Calculated results with some random noise added

diamond-cubic Ge (Fd-3m), complex of substitutional indium on the germanium sublattice and substitutional tin on the germanium sublattice; approximate HSE06; binding energy (positive if they attract) (between neutral defects) -0.12 eV
monoclinic HfO2, F_O-Si_Hf pair; approximate HSE06 (remark: some electrons of Si_Hf(-2) may be the host's own); binding energy (positive if they attract) (F_O(+1) + Si_Hf(-2) → F_O–Si_Hf(-1)) 0.81 eV
zinc-blende GaAs, In_Ga-Li_i pair; approximate HSE06; binding energy (positive if they attract) (In_Ga(0) + Li_i(+1) → In_Ga–Li_i(+1)) 0.29 eV
bixbyite Y2O3, complex of Hf substituting for Y and a N atom occupying an O site; approximate HSE06; binding energy in the neutral charge state 3.59 eV
rock-salt MgO, sodium in place of one magnesium atom beside a gallium atom occupying a magnesium site; approximate HSE06; defect-pair binding energy for Ga_Mg(-1) + Na_Mg(-1) → Ga_Mg–Na_Mg(-2) -0.21 eV
4H-SiC, P_C-V_Si pair; approximate HSE06 (remark: P_C–v_Si(0) can rearrange into a lower defect; P_C–v_Si can rearrange into a lower defect; v_Si can rearrange into a lower defect); neutral-state association energy 4.61 eV
monoclinic ZrO2 (P21/c), nearest-neighbour configuration of substitutional Ga on the Zr site and substitutional Cl on the O site; approximate HSE06; binding energy of the -2 complex 1.51 eV
2H-MoS2, Ta substituting for Mo immediately neighbouring the H_i defect; approximate HSE06; complex binding energy, Ta_Mo(-1) + H_i(+1) → Ta_Mo–H_i(0) 0.5 eV
alpha-Al2O3, Y-on-Al substitution next to a single O vacancy; approximate HSE06; energy released by the reaction Y_Al(0) + v_O(+2) → Y_Al–v_O(+2) 0.86 eV
Cu2O (Pn-3m), complex of a Cl_O substitution and substitutional Mg on the Cu sublattice; approximate HSE06 (remark: Cl_O–Mg_Cu can rearrange into a lower defect); binding energy for Cl_O(0) + Mg_Cu(+1) → Cl_O–Mg_Cu(+1) 0.29 eV
CaF2 (Fm-3m), complex of a vacancy on the calcium site and the calcium vacancy; approximate HSE06 (remark: the host may rearrange around v_Ca–v_Ca(0); the host may rearrange around v_Ca(0)); charge-neutral pair binding energy 1.06 eV
wurtzite GaN, nearest-neighbor pair of substitutional Sn on the Ga sublattice and C substituting for N; approximate HSE06 (remark: the host may rearrange around C_N(+3)); binding energy (positive if they attract) (Fermi level at the valence band's top) 0.17 eV
zinc-blende InP, S-on-P substitution adjacent to one Sn atom in place of a host In atom; approximate HSE06; association energy for S_P(+1) + Sn_In(+1) + 2 e⁻ → S_P–Sn_In(0) 0.14 eV
anatase TiO2, F on O's site next to N on O's site; approximate HSE06; neutral-state association energy 2.11 eV